Estimates for ideal, clean interfaces

[ML-predicted r2SCAN+rVV10] I4/mmm Sr4As2O(001) on P42/mnm ZnSb2O6(100): work of separation = 1.25 J/m²
[ML-predicted r2SCAN+rVV10] AgMg(110)/V-terminated A15-type V3Si(111) stack (remark: this method has passed no lab check, and failed one on pairs that react): work of separation = 2.52 J/m²
[ML-predicted r2SCAN+rVV10] Fm-3m TiN(100) on Cmcm ScGe2(010): work of separation = 1.49 J/m²
[ML-predicted r2SCAN+rVV10] tetragonal TaP(103)/orthorhombic K2S3(100) (remark: this method failed a lab check: work of separation): work of separation = 0.91 J/m²
[ML-predicted r2SCAN+rVV10] fcc Cu(100)/cubic SnTe(110) (remark: this method failed a lab check: work of separation): work of separation = 1.45 J/m²
[ML-predicted r2SCAN+rVV10] Fm-3m Al(111) on Fm-3m HfN(100): work of separation = 1.84 J/m²
[ML-predicted r2SCAN+rVV10] trigonal SiO2(01-11)/tetragonal Si3Ge(112) [diamond structure (110)]: work of separation = 1.89 J/m²
[ML-predicted r2SCAN+rVV10] rhombohedral Bi2Te3(0001)/cubic InAs(111)A: work of separation = 0.35 J/m²